Estimated by a model fitted to DFT

Within ML-predicted r²SCAN+rVV10, the cubic HfPdSn(110)/β-Ba2TiO4(10-1) interface is found to have an ideal work of separation of 1.88 J/m^2.
the WC-type MoP(0001)/antifluorite Ir2P(110) interface was studied in ML-predicted r²SCAN+rVV10, where its ideal work of separation equals 4.8 J/m^2.
Fm-3m YSe(100) on P6/mmm LaGa2(10-12) was studied in ML-predicted r²SCAN+rVV10, where its ideal work of separation equals 1.11 J/m^2.
Pm-3m ScPd3(110) on C2/m Ni3Sn4(100) was studied in ML-predicted r²SCAN+rVV10, where its ideal work of separation equals 3.11 J/m^2.
the tetragonal Sr2Nb5O9(001)/zinc-blende ZnTe(110) interface was studied in ML-predicted r²SCAN+rVV10 (remark: this method failed a lab check: work of separation), where its ideal work of separation equals 0.7 J/m^2.
Within ML-predicted r²SCAN+rVV10, the rhombohedral LiCoO2(10-14)/perovskite CaSnO3(010) interface is found to have an ideal work of separation of 2.14 J/m^2.
Within ML-predicted r²SCAN+rVV10, the cubic Ca(100)/hcp Er(10-10) interface is found to have an ideal work of separation of 1.4 J/m^2.
the NiAs-type RhTe(10-10)/orthorhombic LaGaO3(001) interface was studied in ML-predicted r²SCAN+rVV10 (remark: this method failed a lab check: work of separation), where its ideal work of separation equals 0.43 J/m^2.
Within ML-predicted r²SCAN+rVV10, the oP10-CrB4(001)/zinc-blende ZnTe(110) interface (remark: this method failed a lab check: work of separation) is found to have an ideal work of separation of 1.18 J/m^2.
Within ML-predicted r²SCAN+rVV10, the tetragonal TaTe4(110)/rhombohedral AlF3(10-14) interface (remark: this method failed a lab check: work of separation) is found to have an ideal work of separation of 0.44 J/m^2.
Within ML-predicted r²SCAN+rVV10, Sc(0001) on SrMoO4(001) (scheelite structure) (remark: this method failed a lab check: a work of adhesion's change between two substrates) is found to have an ideal work of separation of 2.73 J/m^2.
Pm-3m TmTl(111) on I4/mmm MoSi2(001) was studied in ML-predicted r²SCAN+rVV10, where its ideal work of separation equals 2.61 J/m^2.